Crystal	Space group	Method	Remark	Estimated minimum direct band gap [eV]
trigonal PrCoTeO<sub>6</sub>	P-31c	ML-r2SCAN+U	4f levels left out	3.33
Cu2CdCl3Br	Cm	ML-r2SCAN+rVV10	-	1.13